Surrogate-model predictions (not calculations)

With ML-r2SCAN, we obtain for La3CS2 (C2/c) a reflectivity at 450 nm of 21.7 %.

Calculations on BiGaO3 (R3c) with ML-r2SCAN yield a basal-plane hole effective mass of 2.20 m0.

Calculations on C9H15InO12 (Cc) with ML-r2SCAN+rVV10 shifted to the HSE06 gap yield a direct contribution to the absorption coefficient at 589 nm of 0.0 per μm.

Calculations on CuTaNbRh (P4mm) with ML-r2SCAN yield a DOS at the Fermi level (SOC included) of 0.635 per eV per atom.